| crystal | space group | system | theory | result |
|---|---|---|---|---|
| monoclinic Ag2Y2CaO5 | No. 12 | T = 300 K | ML-r²SCAN | κ_lat without phonon-isotope scattering 7.8 W m⁻¹ K⁻¹ |
| cubic AlLu3O6 | No. 206 | T = 300 K | ML-r²SCAN | κ_lat without phonon-isotope scattering 6.6 W m⁻¹ K⁻¹ |
| tetragonal In5AgS8 | No. 111 | T = 300 K | ML-r²SCAN | κ_lat without phonon-isotope scattering 2.18 W m⁻¹ K⁻¹ |
| cubic Ga3FeP4 | No. 215 | T = 300 K | ML-r²SCAN | κ_lat without phonon-isotope scattering 68 W m⁻¹ K⁻¹ |
| orthorhombic Sr2BN2Br | No. 62 | T = 300 K | ML-r²SCAN | κ_lat without phonon-isotope scattering 2.10 W m⁻¹ K⁻¹ |
| orthorhombic SnAl2O5 | No. 55 | T = 300 K | ML-r²SCAN | κ_lat without phonon-isotope scattering 12.0 W m⁻¹ K⁻¹ |
| monoclinic lithium chromate | No. 8 | T = 300 K | ML-r²SCAN | κ_lat without phonon-isotope scattering 2.38 W m⁻¹ K⁻¹ |
| trigonal PtGa2SeO7 | No. 143 | T = 300 K | ML-r²SCAN | κ_lat without phonon-isotope scattering 7.7 W m⁻¹ K⁻¹ |
| Na2Ra2Si5O13 | P-1 | temperature: 300 | ML-r²SCAN | isotopically pure average lattice thermal conductivity at 300 K (r2SCAN, BTE) 1.14 W m⁻¹ K⁻¹ |
| monoclinic ScYTe2Se2 | No. 4 | temperature: 300 | ML-r²SCAN | isotopically pure average lattice thermal conductivity at 300 K (r2SCAN, BTE) 0.81 W m⁻¹ K⁻¹ |
| cubic PtCa16S15 | No. 229 | T = 300 K | ML-r2SCAN+rVV10 | κ_lat without phonon-isotope scattering 8.6 W m⁻¹ K⁻¹ |
| monoclinic YH28C32S3N3O | No. 4 | - | ML-r2SCAN+rVV10 | isotopically pure average lattice thermal conductivity at 300 K (r2SCAN, BTE) 1.35 W m⁻¹ K⁻¹ |